Surrogate-model predictions

compound & theory & remark & work of separation [J/m²] \\
\hline
film of C2/m TiO (001) on P63mc GaN (11-20) & ML-r²SCAN+rVV10 & this method failed a lab check: work of separation & 2.37 \\
film of Fm-3m La (111) on P63mc Ru7B3 (10-10) & ML-r²SCAN+rVV10 & - & 4.03 \\
film of P6222 NbSi2 (0001) on Pnma PtSi (101) & ML-r²SCAN+rVV10 & - & 3.43 \\
P63/mmc Nb2AlC(0001) on Pnma PdGe(111) & ML-r²SCAN+rVV10 & - & 4.04 \\
film of P-62m NaO (0001) on P-3m1 HfS2 (0001) & ML-r²SCAN+rVV10 & - & 0.58 \\
Fd-3m ZrMo2(100) on R-3c InF3(10-14) & ML-r²SCAN+rVV10 & this method failed a lab check: work of separation & 3.33 \\
Pm-3m TiRu(100) on Pm-3n Nb3Sn(111) & ML-r²SCAN+rVV10 & - & 4.38 \\
film of P4/mmm CuAu (110) on Pnma IrGe (001) & ML-r²SCAN+rVV10 & - & 2.5 \\
film of Ibam SiS2 (100) on Fm-3m Be2C (111) & ML-r²SCAN+rVV10 & - & 0.3 \\
film of P63mc AlN (10-10) on P63/mmc LiO (10-10) & ML-r²SCAN+rVV10 & - & 1.19 \\
film of Pnma SrRuO3 (010) on Fm-3m ScAs (100) & ML-r²SCAN+rVV10 & - & 2.84 \\
film of I41/a SrMoO4 (001) on P63mc ZnO (11-20) & ML-r²SCAN+rVV10 & - & 1.26 \\
film of I4/mmm Pt2Si (112) on Fm-3m La (111) & ML-r²SCAN+rVV10 & - & 3.76 \\
film of P63/mmc Hf (10-10) on Pm-3m YbIn (100) & ML-r²SCAN+rVV10 & - & 2.85 \\
Im-3m Fe(110) on R-3m PtCoO2(01-12) & ML-r²SCAN+rVV10 & - & 3.47 \\
Cmcm ZrGe2(010) on P3121 BeF2(10-10) & ML-r²SCAN+rVV10 & this method failed a lab check: work of separation & 0.68 \\
film of R-3m LiCoO2 (10-14) on P4mm BaTiO3 (110) & ML-r²SCAN+rVV10 & - & 1.21 \\
Tl (0001)/antifluorite-type Li2O (111) interface & ML-r²SCAN+rVV10 & this method failed a lab check: a work of adhesion's change between two substrates & 0.39 \\
P63/mmc Os(10-11) on I4/mmm Cs2HgO2(110) & ML-r²SCAN+rVV10 & this method failed a lab check: work of separation & 1.58 \\
film of P-3m1 Hf2N2S (0001) on I41/amd TbVO4 (100) & ML-r²SCAN+rVV10 & - & 1.25 \\
film of Pm-3m TlCl (110) on I-42m Cu2ZnGeSe4 (001) & ML-r²SCAN+rVV10 & - & 0.51 \\
film of P63/mmc Dy (10-10) on Fm-3m BaF2 (110) & ML-r²SCAN+rVV10 & this method failed a lab check: work of separation & 0.89 \\
film of Pm-3m ScAl3 (100) on P-3m1 Mg3Sb2 (10-11) & ML-r²SCAN+rVV10 & this method failed a lab check: work of separation & 0.91 \\
film of P6/mmm VB2 (10-11) on P63/mmc Ta4AlC3 (0001) & ML-r²SCAN+rVV10 & - & 4.75 \\